Approximate values from a learned model for possibly hypothetical materials (not first-principles results):

[ML-DFT-r2SCAN] amorphous SiO2/HfO2 with a mixed-oxide dipole layer (75% Sc, 25% Ti) (remark: a learned potential made the glass; this method failed a lab check; the HfO2 is largely crystalline): V_th shift = -0.080 V
[ML-DFT-r2SCAN] amorphous SiO2/HfO2 with a mixed-oxide dipole layer (75% Ga, 25% Yb) (remark: a learned potential made the glass; this method failed a lab check; the HfO2 is largely crystalline): V_th shift = 0.040 V